Rough figures, taken from calculations and perturbed at random.

Using approximate DFT (r2SCAN), we find that the lowest calculated energy vs. the NN pair (charge +2, separation 4.7 Å) for the O-Si pair (OAs–SiGa) in gallium arsenide is about 0.19 eV.
The pairing energy (neutral pair from neutral constituents, energy released on pairing) obtained with approximate hybrid DFT (HSE06) for the P-F pair (P_{Ge}–Fᵢ) in zinc-blende Si₀.₅Ge₀.₅ (an ordered alloy) (remark: F_i can rearrange into a lower defect) is about 1.53 eV.
The segregation energy at the most favorable site obtained with approximate DFT (r2SCAN) for Be in Ta at 650 K is about -2.71 eV.
If you need the valence-band edge of AlGaAs₂ above that of Bi₂O₂Se for AlGaAs₂(100) [P4̄m2] [zincblende (110)] grown on Bi₂O₂Se(103) [I4/mmm], approximate r²SCAN+rVV10 with HSE06 band edges gives 0.29 eV.
Q: What is the approximate DFT (r2SCAN) (+1/0) charge transition level above the VBM for the Al-Si pair (AlC–SiC) in diamond (carbon)? A: about 1.7 eV.
We report the approximate r²SCAN+rVV10 with HSE06 band edges conduction-band edge of WTeSe above that of WSe₂ for a WTeSe/WSe₂ heterobilayer as -0.26 eV.
Question: For the B-N pair (BMg–NO) in magnesium oxide, what is the metastable (0/-1) charge transition level below the CBM in approximate hybrid DFT (HSE06)? Answer: -0.35 eV.
What does approximate DFT (r2SCAN) give for the E_m (3D, upper bound) of vanadium migration by the interstitial mechanism in La2O3 (P-3m1, hexagonal, charge +2, unpaired electrons: 3) (remark: The lowest form's or the saddle's largest moves, in the smaller cell and then in HSE06, add up to over 0.8 Å, so HSE06's value is less sure)? 2.71 eV.
The approximate DFT (r2SCAN) number for the unrelaxed interfacial separation energy per unit area of Ta3Sr on amorphous ZrO2 (remark: a learned potential made the glass) is 3.04 J m⁻².
For C-vacancy-assisted migration of C-site Ge in diamond-cubic carbon (doubly negative), the 3D migration barrier at the approximate DFT (r2SCAN) level of theory is 7.84 eV.
